Predictions of a model fitted to DFT for known or invented materials (not calculations):

When hexagonal Mn$_5$Ge$_3$ (0001) covered by cubic Nb$_3$Pt (111) is calculated with ML-r2SCAN+rVV10 (remark: this method failed a lab check), the work of separation is 3.9 J/m².
We ran ML-r2SCAN+rVV10 on P-3m1 PdTe2(0001) on P6/mmm NbB2(10-11) (remark: this method failed a lab check) and found that its work of separation is 1.2 J/m².
When Fm-3m ZrN(100) on P-3m1 Ta2C(01-11) is calculated with ML-r2SCAN+rVV10 (remark: this method failed a lab check), the work of separation is 2.9 J/m².
We ran ML-r2SCAN+rVV10 on wurtz-kesterite Ag$_2$ZnSiS$_4$ (010) covered by bcc W (111) (remark: this method failed a lab check) and found that its work of separation is 2.2 J/m².
When P-31m Ta2N(10-10) on P3m1 CuScS2(11-20) is calculated with ML-r2SCAN+rVV10 (remark: this method failed a lab check), the work of separation is 2.3 J/m².
We ran ML-r2SCAN+rVV10 on rhombohedral RbSmO$_2$ (0001) covered by tetragonal HfSiS (001) (remark: this method failed a lab check) and found that its work of separation is 0.3 J/m².
We ran ML-r2SCAN+rVV10 on cubic TaC (100) covered by cubic Ar (110) (remark: this method failed a lab check) and found that its work of separation is 0.3 J/m².
We ran ML-r2SCAN+rVV10 on orthorhombic InPO$_4$ (001) covered by hexagonal BN (0001) (remark: this method failed a lab check) and found that its work of separation is 0.5 J/m².